Estimates from a network trained on simulations for known or invented materials (not first-principles results)

Task: estimate the ML-r2SCAN+rVV10 result for a (101)-oriented F12 Ge5 surface [P2_1/c].
Answer: γ_surf 0.26 J/m²